According to ML-r2SCAN+rVV10, KBeN (Cmce) (temperature: 300) has an average lattice thermal conductivity κ_L at 300 K without isotope scattering (Boltzmann transport equation, r2SCAN) of 9.8 W/(m K).
According to ML-r²SCAN, Pd6Cu5Ge (Cmmm) has an enthalpy of formation of -0.23 eV per atom.
At the ML-r²SCAN level, a neutral oxygen monovacancy (v_O) in V3Mo2O12 (Pbcn) (O-rich) shows an energy of formation of 3.58 eV.
According to ML-r2SCAN with HSE06 band edges, FeB4/ZnO(10-10) (remark: this method failed a lab check) has an n-type SBH of -0.21 eV.
According to ML-PBEsol, LiCa3YSr3S8 (R-3m) has a compression modulus of 53 GPa.
At the ML-HSE06+SOC level, a GaAs/InxAl1−xP (x = 0.5625) heterostructure on a (001) GaSb substrate (remark: this method failed a lab check) shows a conduction band offset of In0.5625Al0.4375P with respect to GaAs of 0.61 eV.
At the ML-r²SCAN level, Sc2ZnGe3 (Pmm2) shows a plasma energy of 3.88 eV.
According to ML-HSE06, amorphous (SiO2)0.747(Al2O3)0.149(TiO2)0.103 (remark: a learned potential made the glass) has a predicted band gap E_g including band-tail states of 4.63 eV.